Surrogate-model predictions

[surrogate HSE06] HfO2 [P21/c], Se migration by the interstitial mechanism, monoclinic, charge 0: activation energy for migration = 2.2 eV
[estimated HSE06] monoclinic ZrO2, nearest-neighbour configuration of the Ta_Zr substitutional defect and interstitial Zr: defect-pair binding energy for Ta_Zr(+1) + Zr_i(+3) → Ta_Zr–Zr_i(+4) = -0.36 eV
[ML-predicted HSE06] wurtzite GaN, one Cl atom in place of a host N atom adjacent to one Na atom in an interstitial position: binding energy for E_F pinned at mid-gap = -0.86 eV
[estimated r2SCAN] AlAs [F-43m], vacancy-assisted C on Al sites (with V_Al), q = -2, zinc-blende: migration barrier = 2.84 eV
[estimated HSE06] cubic Sc2O3, one Zr atom in place of a host Sc atom in the first coordination shell of a single H interstitial (remark: shallow levels aren't counted): transition level above valence band (+2/0) = 3.4 eV
[ML-predicted HSE06] HfSiO4 [I41/amd], As interstitial in the +1 charge state, zircon-type: migration enthalpy = 0.76 eV
[estimated HSE06] wurtzite ZnO, C atom at an interstitial site beside substitutional Ga on the O sublattice (remark: shallow levels aren't counted): location of ε(0/-1) above the valence band edge = 2.38 eV
[ML-predicted HSE06] 3C-SiC, B on C's site next to interstitial F: neutral complex dissociation energy = 2.89 eV
[estimated HSE06] zinc-blende GaAs [F-43m], interstitial Cu beside substitutional Te on the As sublattice (remark: shallow levels aren't counted): transition level below conduction band (+2/0) = 0.4 eV
[ML-estimated HSE06] GeO2 [P3121], C interstitial [-2], α-quartz: diffusion barrier = 1.79 eV
[ML-estimated HSE06] cubic BN, Ni_i defect in the first coordination shell of C on the N sublattice: binding energy when E_F lies at the valence band's top = 1.31 eV
[estimated HSE06] HfZrO4 [Pc], Na_Hf substitutional defect next to Ta at a site normally held by Hf, an ordered alloy: pair binding energy for a Fermi level at mid-gap = 0.64 eV